Estimates, from a fitted model

# ML-estimated thermal conductivity [W m⁻¹ K⁻¹]
Sm₀.₆₉Y₀.₃₁S: 22.4
La₀.₅₃Gd₀.₄₇As: 2.36
ErAgTe2: 0.92
Ni₂SmP₂: 23.7
Al₅Li₆Sb₃P₄: 4.25
MnNi₀.₉Zr₀.₁F₄: 3.24
Sc2Al2PtSe7: 1.52
BeKSb: 8.6
Zn₀.₄Cd₂.₆P₂: 2.12
VGd₃Ca₂Sb₂O₁₄: 1.42
Ce2Ti2Se2O5: 1.90
Ti₀.₁C₀.₉O₂: 4.05
HfBCN₃: 8.1
V₂CsF₁₁: 1.13
CuBiSeCl2: 0.82
PbTa₂W₂O₁₂: 1.74